Estimates, from a fitted model

Columns: ML-estimated band gap [eV]; ML-estimated fusion temperature [kelvin]; ML-estimated maximum zone-centre phonon frequency [cm^-1]; ML-estimated modulus of compression [gigapascals]; ML-estimated Debye θ [K]
Ca4Eu3YO10: 3.58 2200 637 115 420
Ge2Pd2NCl9: 2.28 470 731 12.1 155
Sr0.3Ba0.7Ga2Te4: 1.22 1200 243 25.0 168
Ge0.98Bi0.02Se2: 2.21 950 316 19.3 180
Er(GaS2)3: 2.82 1400 404 53 286
Cs0.96K0.04Br: 7.03 890 84.7 15.6 145
Ag0.25K0.75S2NO4F2: 2.46 420 1497 13.6 202
Ba3Rb2Nb8Sn4O28: 2.99 1400 856 87 365
B2Se3: 2.29 760 903 18.3 204
RbPt6Br4O2 (space group No. 19): 0.95 850 608 34.8 133
Rb3EuF6: 4.76 1200 403 31.9 222
Rb2Cd2PdCl8 (space group C2/m): 2.47 700 329 19.8 168
RbI0.2Br0.8: 6.36 950 97.8 13.4 128
Cs4CdSn3Te9: 1.13 890 208 13.7 117
BaSiHgSe4: 2.71 1200 451 31.1 173
Ca2Ni(BrS)2: 1.81 1300 417 31.5 230